# Values estimated by a neural network

We ran ML-r2SCAN on RbHClF (Ima2) and found that its predicted energy band gap is 5.96 eV.

We ran ML-r2SCAN+rVV10 on Hf3CuP5Au2 (P41) and found that its predicted energy band gap is 0.00 eV.

We ran ML-r2SCAN on Zr2RhZn (P4mm) and found that its predicted energy band gap is 0.00 eV.

We ran ML-r2SCAN on Ga3InSn5 (C2/m) and found that its predicted energy band gap is 0.00 eV.

When CaCuN4 (P-1) is calculated with ML-r2SCAN, the predicted energy band gap is 0.00 eV.

When Hf2Zr3Al8Fe12W3Au2 (P4/mmm) is calculated with ML-r2SCANh, the predicted energy band gap is 0.00 eV.

We ran ML-r2SCAN+rVV10 on YScRh2Te2 (P-4m2) and found that its predicted energy band gap is 0.74 eV.

We ran ML-r2SCAN on La2Pt4As3Sn (P3m1) and found that its predicted energy band gap is 0.00 eV.

When Rb2MnSnS4 (I-4) is calculated with ML-r2SCAN+rVV10, the predicted energy band gap is 1.96 eV.

We ran ML-r2SCAN on Sc18In2Si3Ge (P-62m) and found that its predicted energy band gap is 0.00 eV.

When CsPu2Si4NiSb8Te18 (P21/m) is calculated with ML-r2SCAN+rVV10, the predicted energy band gap is 0.00 eV.

When PbSeS (F-43m) is calculated with ML-r2SCAN+rVV10, the predicted energy band gap is 0.00 eV.

When HfAuZn (P-62m) is calculated with ML-r2SCAN, the predicted energy band gap is 0.00 eV.

We ran ML-r2SCAN on LuNb3O6 (R-3) and found that its predicted energy band gap is 1.11 eV.

We ran ML-r2SCAN on HfPt5Ga2 (Cm) and found that its predicted energy band gap is 0.00 eV.

We ran ML-r2SCAN+rVV10 on CoTa2S6 (Pm) and found that its predicted energy band gap is 0.00 eV.

When Dy5S4F7 (I4/mmm) is calculated with ML-r2SCAN+rVV10 (remark: 4f levels left out), the predicted energy band gap is 1.70 eV.

When CaTa2Al9 (I41/amd) is calculated with ML-r2SCAN, the predicted energy band gap is 0.00 eV.

We ran ML-r2SCAN on BaCa3Al3Si5 (Cmcm) and found that its predicted energy band gap is 0.00 eV.

We ran ML-r2SCAN on Sc2NiAg3 (Cmmm) and found that its predicted energy band gap is 0.00 eV.

We ran ML-r2SCAN on Cs2KAg (P21/m) and found that its predicted energy band gap is 0.00 eV.

We ran ML-r2SCAN on Zr5MnSb3 (P21/m) and found that its predicted energy band gap is 0.00 eV.

We ran ML-PBEsol on ZrZn (Cmcm) and found that its predicted energy band gap is 0.00 eV.

We ran ML-r2SCAN on LaIrNbGa2 (I-4m2) and found that its predicted energy band gap is 0.00 eV.